Approximate values from a learned model for materials that may not exist (not simulated directly)

ML-r2SCAN+rVV10 run on Rh(111) on YB2(10−11) (aluminium diboride structure) (remark: this method failed a lab check) finished: work of separation (WoS) = 4.1 J m⁻²
ML-r2SCAN+rVV10 run on Ag(111) on MgCO3(10−14) (calcite structure) (remark: this method failed a lab check) finished: work of separation (WoS) = 0.4 J m⁻²